Rough figures, taken from calculations and perturbed at random.

The approximate DFT-r2SCAN data give the formation energy of a vacancy for diffusion of the W_Ru-V_Ru complex in Ru (#194, hcp) as about 2.68 eV.
Using approximate DFT-HSE06, we find that the E(2+/+) - E_VBM for a vacancy of O next to a vacancy of O in rhombohedral LaAlO3 (R-3c) is 3.76 eV.
Based on approximate PBE0, the E(2+/0) - E_VBM for the (F_O–F_O) defect complex in cubic Y2O3 (#206) is estimated at about 4.88 eV.
The approximate DFT-r2SCAN data give the segregation energy from bulk In0.5Al0.5As for Cl_i at the In0.5Al0.5As/In0.5Ga0.5As(001) heterointerface (sheet concentration of 1.44×10¹⁴ atoms/cm²) as -0.13 eV.
Within approximate r2SCAN+rVV10, the interface separation energy for the fluorite-structured CaF2(110)–TiAl(101) interface (remark: this method failed a lab check: a work of adhesion's change between two substrates) comes to about 0.8 J m⁻².
Approximate HSE06+SOC predicts the segregation energy relative to the bulk for substitutional S on Ge site 7 (4 Ti and 1 Ge neighbors) in the film of the amorphous Ti0.50Ge0.50/Ge contact (sample 2) to be -3.07 eV.
Checked the approximate DFT-r2SCAN average segregation energy per defect for a (20-21) grain boundary in ruthenium where C occupies void 1 and O occupies void 2 and got -1.4 eV.
In approximate DFT-r2SCAN, the energy barrier for three-dimensional migration associated with diffusion of interstitial Br in GeO2 (#136, rutile, q=-1) is about 0.8 eV.
Note on a substitutional Be impurity (Ge or Si site) at the Ge-on-Si(110) interface (sheet concentration of 1.59×10¹⁴ atoms/cm²): site energy w.r.t. the main interface site (substitutional, 1st Si atomic layer) with approximate DFT-r2SCAN is about 0.62 eV.
For the E(-/2-) - E_VBM of B_Mg in periclase (MgO) (remark: some electrons of B_Mg(-2) may be the host's own), approximate DFT-HSE06 yields 6.50 eV.
The approximate r2SCAN+rVV10 data give the unrelaxed work of separation W_sep for Pb(110)/1L ZrSe2 as 0.2 J m⁻².
In the approximate DFT-r2SCAN description of an interstitial hydrogen impurity at the film-substrate interface of Si0.75Ge0.25 on Si(001) (sheet concentration of 1.69×10¹⁴ atoms/cm²) (remark: the alloy is an ordered stand-in), the segregation energy from bulk Si0.75Ge0.25 is about -0.01 eV.
With exchange and correlation described by approximate DFT-r2SCAN, the segregation energy at the most favorable site for Ta alloyed with B (T = 550 K) is -2.89 eV.
The approximate r2SCAN+rVV10 with HSE06 band edges functional places the φBp for a TiN(100) (Fm-3m)/InSe(0001) (P63/mmc) Schottky contact (remark: this method failed a lab check: a barrier's change between two metals on one substrate) at about 1.5 eV.
With the approximate DFT-r2SCAN functional, the E(2-/3-) - E_VBM for the (V_La–V_O) defect complex in hexagonal La2O3 works out to about 4.4 eV.
